Machine-learning estimates, not calculations

* WO3(001)/CsAuCl3(001): ML-r2SCAN+rVV10 work of interfacial separation 0.22 J m⁻²
* V3B4(001)/RbCl(100): ML-r2SCAN+rVV10 (remark: this method failed a lab check: work of separation) work of interfacial separation 0.47 J m⁻²
* P63/mmc Hf3Al3C5(0001) on Im-3m W(100): ML-r2SCAN+rVV10 work of interfacial separation 4.07 J m⁻²
* TaC(100)/CuFeO2(01-12): ML-r2SCAN+rVV10 (remark: this method failed a lab check: work of separation) work of interfacial separation 2.15 J m⁻²
* Cu(111)/TiW(100) [bcc (100)]: ML-r2SCAN+rVV10 work of interfacial separation 3.37 J m⁻²
* AgCl(110)/ScNiBi(110): ML-r2SCAN+rVV10 work of interfacial separation 1.46 J m⁻²
* ErMg(100)/PaAs(100): ML-r2SCAN+rVV10 work of interfacial separation 2.27 J m⁻²
* fcc Co(100)/cubic La(100): ML-r2SCAN+rVV10 work of interfacial separation 3.43 J m⁻²
* Co2Si(100)/Zr3GeO8(001): ML-r2SCAN+rVV10 (remark: this method failed a lab check: work of separation) work of interfacial separation 2.02 J m⁻²
* RuAl(100)/Sr3BiN(110): ML-r2SCAN+rVV10 (remark: this method failed a lab check: work of separation) work of interfacial separation 2.26 J m⁻²
* C2/c Pd5B2(100) on I4/mcm W5Si3(101): ML-r2SCAN+rVV10 work of interfacial separation 4.02 J m⁻²
* Ti3AlN(100)/InP(110): ML-r2SCAN+rVV10 (remark: this method failed a lab check: work of separation) work of interfacial separation 2.05 J m⁻²